formula	symmetry	theory	remark	result
tetragonal titanium copper sulfide Ti17CuS19	I-4m2	ML-DFT-r2SCAN	-	absorptive part of the interband relative permittivity at 3 eV 6.41
monoclinic diarsenic pentaselenide	P21/c	ML-DFT-HSE06	-	below-gap reflectance 0.193
tetragonal Mn-Re-Rh compound Mn6ReRh	P4/mmm	ML-DFT-r2SCAN	-	absolute DOS spin polarization at EF 25.6 %
tetragonal Ti-Ir-Pd compound TiIr2Pd	P4/mmm	ML-DFT-r2SCAN	-	solar absorptance of an opaque sample 35.9 %
monoclinic C6H2KN3O7	P21/m	ML-DFT-r2SCAN	-	pressure derivative of the band gap -64 meV/GPa
Sc3Cr3Ni2	P-6m2	ML-DFT-r2SCAN	probably metallic, and in good metals electrons carry most of the heat	theoretical minimum κL 0.97 W/m-K
orthorhombic yttrium palladium silicide YPd5Si2	Immm	ML-DFT-r2SCAN	-	absorptive part of the interband relative permittivity at 1 eV 39.5
Ti6GaGe	Pm-3	ML-DFT-r2SCAN	-	absorptive part of the interband relative permittivity at 5 eV 8.34
trigonal GdO8Se2Tl	P-3m1	ML-r2SCAN shifted to the HSE06 gap	-	optical anisotropy Δn (589 nm) 0.031
tetragonal Ba-Ni-Zn compound BaNiZn2	P4/nbm	ML-DFT-r2SCAN	-	min. plasma freq. 2.80 eV
monoclinic Mg-Zr-Au compound MgZrAu6	C2/m	ML-DFT-r2SCAN	-	optical reflectivity R at 550 nm 55.9 %
cubic Ti-Ni-Ir-In compound TiNiIrIn	F-43m	ML-DFT-r2SCAN	-	optical reflectivity R at 550 nm 48.1 %